Estimates for ideal, clean interfaces

Tl(0001)/Si-terminated Mo3Si(110) interface | ML-r2SCAN+rVV10 (remark: this method has passed no lab check, and failed one on pairs that react) | interfacial cleavage energy: 1.3 J/m^2
P63mc CuI(10-10) on P42/nmc HfO2(101) | ML-r2SCAN+rVV10 | work of separation (WoS): 0.4 J/m^2
Fm-3m Au(100) on P6222 NbGe2(10-11) | ML-r2SCAN+rVV10 | work of separation (WoS): 2.5 J/m^2
Co(0001)/TaB(111) interface | ML-r2SCAN+rVV10 (remark: this method has passed no lab check, and failed one on pairs that react) | interfacial cleavage energy: 4.5 J/m^2
K(110)/YPO4(100) interface | ML-r2SCAN+rVV10 (remark: this method failed a lab check: a work of adhesion's change between two substrates) | interfacial cleavage energy: 0.6 J/m^2
MgAu(111) on a bcc W(100) substrate | ML-r2SCAN+rVV10 | work of separation (WoS): 3.3 J/m^2
Pnma SnSe(100) on R-3m GeSb2Te4(0001) | ML-r2SCAN+rVV10 | work of separation (WoS): 0.3 J/m^2
I4/mmm Pt2Si(100) on P63mc AlN(10-10) | ML-r2SCAN+rVV10 (remark: this method failed a lab check: work of separation) | work of separation (WoS): 2 J/m^2